Rough figures, taken from calculations and perturbed at random

According to approximate HSE06, Mg on Si's site next to Ti on Si's site in 4H-SiC has a ε(0/-1) above the valence band maximum of 0.73 eV.

At the approximate HSE06 level, a nearest-neighbor pair of Y on the Zr site and substitutional Y on the Hf sublattice in Hf0.5Zr0.5O2 in hafnia's polar orthorhombic form, with Hf and Zr in alternate (001) planes (remark: the host may rearrange around Y_Hf–Y_Zr(+2); the host may rearrange around Y_Hf–Y_Zr(+1)) shows a transition level above valence band (+2/+1) of 0.93 eV.

According to approximate HSE06, the S_O substitutional defect as a nearest neighbour of Mg on the Si sublattice in α-quartz SiO2 has a binding energy of the pair in charge state -1 of 2.34 eV.

At the approximate HSE06 level, one O atom in place of a host C atom as a nearest neighbour of one Be atom in place of a host C atom in C [Fd-3m] shows a binding energy (positive if they attract) (Be_C(-2) + O_C(0) → Be_C–O_C(-2)) of 2.98 eV.

According to approximate HSE06, a complex of La substituting for Al and Mg occupying one Al site at nearest-neighbour separation in α-Al2O3 has a ε(0/-1) − E_V of 1.56 eV.

At the approximate HSE06 level, a complex of the La vacancy and a vacant O site in hexagonal La2O3 (remark: the host may rearrange around v_La–v_O(+1)) shows a +1/-1 charge-state transition energy above the VBM of 1.08 eV.

According to approximate HSE06, N substituting for O paired with Sc on the Hf site in monoclinic HfO2 has a ε(+1/-2) referenced to the valence band edge of 2.25 eV.

According to approximate HSE06, the 1NN complex of a single In vacancy with one Mg atom in place of a host In atom in zinc-blende InP [F-43m] (remark: Mg_In–v_In(0) can rearrange into a lower defect; the host may rearrange around Mg_In–v_In(0); Mg_In–v_In can rearrange into a lower defect; v_In(0) can rearrange into a lower defect; the host may rearrange around v_In(0); v_In can rearrange into a lower defect) has a binding energy, neutral complex from neutral partners of 2.24 eV.